# Surrogate-model predictions for real and hypothetical materials (not simulated directly)

According to an ML model of a dielectric-dependent hybrid + SOC, β-Al0.5In0.25Ga1.25O3/β-AlIn0.5Ga0.5O3 on β-Al0.5In0.25Ga1.25O3(010) (remark: this method failed a lab check) has a ΔE$_{c}$ (second layer relative to the first layer) of -0.18 eV.

At the ML-r²SCAN level, a dilute Pt impurity in W (space group #223) shows a heat of solution with respect to the pure elemental solute of -0.06 eV.

At the ML-r²SCAN level, amorphous Si-Al-La-O-N (cation ratio Si:Al:La = 60:28:12, N/(N+O) = 0.22) (remark: a learned potential made the glass) shows an energy of formation per atom of -2.61 eV atom⁻¹.

At the ML-r²SCAN+rVV10 level, Ag$_{2}$BGaTe$_{4}$ (space group #82) (for T = 300 K) shows a monoisotopic lattice thermal conductivity of 1.18 W/m-K.

According to ML-r²SCAN, averaged at 300 K, over all directions, NaSr3SiS3 (space group I-43m) has an average hole effective mass of 4.2 m0.

At the ML-HSE level, O-site N in I$_{6}$Li$_{2}$O$_{18}$Pt (space group #143) (remark: further charges may be stable) shows an acceptor level (0/−1) above E$_{v}$ of 2.24 eV.

According to ML-r²SCAN, Be2Al3As3Te2 (space group R3m) has an ε$_{∞}$ (r2SCAN) of 7.83.

According to ML-r²SCAN+rVV10, a stack of two NiSbSe monolayers (remark: this method failed a lab check) has an energy per unit area required to separate the layers of 0.507 J m-2.

At the ML-HSE level, Ag$_{2}$As$_{2}$CaRb$_{2}$ (space group #107) shows an ε(0) of 12.2.

At the ML-r²SCAN level, Fe3Mo2Pt4O18 (space group P4bm) shows a predicted bandgap energy of 0.19 eV.

According to ML-r²SCAN+rVV10, amorphous Sn–Ge–Se (33 at.% Sn, 30 at.% Ge and 37 at.% Se) (remark: a learned potential made the glass) has a Young's modulus (Y) of 36.0 GPa.

According to ML-r²SCAN+rVV10, the (010) surface of Ba2CdAsP (space group Cmc21) has an E$_{surf}$ of 0.72 J m-2.

According to ML-r²SCAN, MgAg14Sn (space group P4/mmm) has an ω$_{p}$ of 6.70 eV.

According to an ML model of a dielectric-dependent hybrid + SOC, LaSc0.5In0.5O3/LaScO3 on PrScO3(001) (remark: this method failed a lab check) has a ΔE$_{c}$ (second layer relative to the first layer) of -0.28 eV.

According to an ML model of a learned potential, amorphous As29Sb8Te35S28 has a density of 4.61 g/cm^3.

At the ML-r²SCAN level, crystalline Hf3AlC4 on amorphous HfO2 with 7 O/nm² between them (remark: a learned potential made the glass; this method failed a lab check) shows an effective gate work function φ$_{m}$,eff of 3.91 eV.